These calculated values have been blurred a little, so none is exact

Within approximate HSE06, the Ta-In pair (Ta_Hf–In_Hf) in monoclinic hafnium dioxide is found to have an Eb for Fermi level in the middle of the gap (isolated defects minus complex) of 0.21 eV.

Within approximate HSE06, the vacancy-Ge pair (Va_C–Ge_Si) in 4H-carborundum (space group P6₃mc) is found to have an Eb for Ge_Si⁰ + Va_C⁻ → (Ge_Si–Va_C)⁻ (isolated defects minus complex) of 0.62 eV.

Within approximate HSE06, the O-Hf pair (Oᵢ–Hf_Al) in α-aluminium oxide (space group R3̄c) (remark: the host may rearrange around O_i(+2)) is found to have an Eb for Fermi level at the valence band maximum (isolated defects minus complex) of -0.43 eV.

The C-Al pair (C_O–Al_Si) in alpha-quartz silicon dioxide was studied in approximate HSE06 (remark: Al_Si–C_O(0) has rearranged away from the named sites), where its Eb for Al_Si⁻ + C_O⁺ → (Al_Si–C_O)⁰ (isolated defects minus complex) equals 1.7 eV.

Within approximate HSE06, the H-Au pair (Hᵢ–Au_Si) in elemental silicon-I is found to have an Eb for Au_Si⁰ + Hᵢ⁺ → (Au_Si–Hᵢ)⁺ (isolated defects minus complex) of 0.77 eV.

Within approximate HSE06, the F-Sc pair (Fᵢ–Sc_Zr) in baddeleyite (zirconium oxide) (remark: Sc_Zr–F_i(0) can rearrange into a lower defect; the host may rearrange around Sc_Zr–F_i(0); Sc_Zr–F_i can rearrange into a lower defect; the host may rearrange around F_i(0); F_i can rearrange into a lower defect) is found to have an Eb for neutral pair from neutral constituents (isolated defects minus complex) of 0.92 eV.

The Li-In pair (Li_Ga–In_Ga) in wurtzite gallium(III) nitride was studied in approximate HSE06, where its Eb for In_Ga⁰ + Li_Ga⁻ → (In_Ga–Li_Ga)⁻ (isolated defects minus complex) equals 0.08 eV.

Within approximate HSE06, Ca on Ga's site next to Fe on Ga's site in β-Ga2O3 (space group C2/m) is found to have an Eb for Fermi level at the host's own trapped hole's level (isolated defects minus complex) of 0.1 eV.

N on P's site next to O on P's site in zinc-blende GaP (space group F-43m) was studied in approximate HSE06, where its Eb for Fermi level at the valence band maximum (isolated defects minus complex) equals -0.23 eV.

The Te-As pair (Te_As–As_Ga) in zinc-blende gallium(III) arsenide was studied in approximate HSE06, where its Eb for neutral pair from neutral constituents (isolated defects minus complex) equals 0.03 eV.

An oxygen divacancy (Va_O–Va_O) in HfSiO₄ (hafnium orthosilicate) (space group I4₁/amd) was studied in approximate HSE06, where its Eb for Va_O⁰ + Va_O⁰ → (Va_O–Va_O)⁰ (isolated defects minus complex) equals -0.08 eV.

Within approximate HSE06, C on N's site next to Hf on Al's site in wurtzite AlN (space group P63mc) is found to have an Eb for C_N⁰ + Hf_Al⁺ → (C_N–Hf_Al)⁺ (isolated defects minus complex) of 0.1 eV.